Throughout this document, values are a machine-learned model's estimates of what the named functional would produce, not calculations or measurements. Some random noise has been added.

The ML-estimated r²SCAN number for the interfacial dopant segregation energy of the Pd interstitial at the plane of contact between PtPb4 (relaxed from COD 1539051) and Ge(111) (remark: an idealized interface) is -1.55 eV.
Result for Bi substituting for Ge at the YSn3/Ge(001) interface (remark: an idealized interface), ML-estimated r²SCAN level, solute segregation energy (energy with the dopant at its preferred interface site less that with it in the semiconductor): about -1.4 eV.
Applied to one Mg atom in place of a host Si atom sitting between the YGe (CrB type) film and the SiGe(001) surface (remark: an idealized interface), ML-estimated r²SCAN gives the bulk-to-interface segregation energy as -1.0 eV.
With exchange and correlation described by ML-estimated r²SCAN, the interfacial segregation energy for the S_Si substitutional defect located at the Si(111)/Ru boundary (remark: an idealized interface) is about -1.7 eV.
Entry for N on the Si sublattice at the Ca2N (relaxed from COD 2200084)/Si(111) interface (remark: an idealized interface): ML-estimated r²SCAN solute segregation energy (energy with the dopant at its preferred interface site less that with it in the semiconductor) = -2.5 eV.
